Values estimated by a neural network for possibly hypothetical materials (not calculations):

La2Ag3ZnMg4 [P-4m2]
functional: ML-DFT (r2SCAN)
formation energy: -0.21 eV atom⁻¹